Estimated by a model fitted to DFT

## ordered Hf0.5Zr0.5O2 [Pc, #7], La substituting for Zr next to Mg substituting for Zr, ordered alloy
surrogate HSE06 results
pairing energy (positive means attraction) for neutral defects: 1.24 eV

## B4 zinc monoxide, Ca substituting for Zn next to the Zn self-interstitial
ML-HSE06 results
pairing energy (positive means attraction) for neutral defects: 0.46 eV

## CaF2 [Fm-3m], Sn on Ca's site next to interstitial Na
surrogate HSE06 results
pairing energy (positive means attraction) for Sn_Ca′′ + Na_i′ ⇌ (Sn_Ca-Na_i)′′′: 1.26 eV

## rock-salt magnesium monoxide, Ca substituting for Mg next to Ge substituting for Mg
ML-HSE06 results
pairing energy (positive means attraction) for neutral defects: 0.14 eV

## 2H-molybdenum(IV) sulfide [P63/mmc, #194], Ta substituting for Mo next to interstitial Cu
estimated HSE06 results
pairing energy (positive means attraction) for neutral defects: 1.7 eV

## anatase (titanium(IV) oxide), Be substituting for Ti next to Y substituting for Ti
surrogate HSE06 results
pairing energy (positive means attraction) for Be_Ti× + Y_Ti× ⇌ (Be_Ti-Y_Ti)×: 1.13 eV

## zinc-blende GaAs [F-43m], Cl on As's site next to W on Ga's site
surrogate HSE06 results
pairing energy (positive means attraction) for Fermi level at the conduction band minimum: 1.07 eV

## alpha-quartz silicon(IV) oxide, F substituting for O next to antisite O on the Si sublattice
surrogate HSE06 results
pairing energy (positive means attraction) for F_O• + O_Si′′ ⇌ (F_O-O_Si)′: 5.99 eV

## 3C-carborundum [F-43m, #216], H substituting for Si next to N substituting for C
ML-estimated HSE06 results
pairing energy (positive means attraction) for Fermi level at the conduction band minimum: 1.76 eV

## beta-gallia, Te substituting for O next to a vacant Ga site
ML-HSE06 results
pairing energy (positive means attraction) for neutral defects: 4.99 eV

## alpha-Al2O3 [R-3c], P on Al's site next to Sn on Al's site
ML-HSE06 results
pairing energy (positive means attraction) for P_Al× + Sn_Al′ ⇌ (P_Al-Sn_Al)′: 1.33 eV

## hafnium(IV) silicate (HfSiO4) [I41/amd, #141], Ni substituting for Si next to interstitial Cu
estimated HSE06 results
pairing energy (positive means attraction) for neutral defects: 6.1 eV

## wurtzite gallium mononitride [P63mc, #186], C substituting for Ga next to Se substituting for N
ML-HSE06 results
pairing energy (positive means attraction) for Fermi level at the valence band maximum: 0.39 eV

## diamond cubic elemental silicon [Fd-3m, #227], Bi on a lattice site next to interstitial Cu
ML-estimated HSE06 results
pairing energy (positive means attraction) for Bi_Si• + Cu_i× ⇌ (Bi_Si-Cu_i)•: 0.02 eV

## monoclinic ZrO2 [P21/c], Ba on Zr's site next to I on O's site
ML-HSE06 results
pairing energy (positive means attraction) for Ba_Zr× + I_O• ⇌ (Ba_Zr-I_O)•: 1.32 eV

## 2H-tungsten(IV) sulfide [P63/mmc, #194], Be substituting for W next to interstitial F
ML-estimated HSE06 results
pairing energy (positive means attraction) for Be_W′′ + F_i′ ⇌ (Be_W-F_i)′′′: -0.7 eV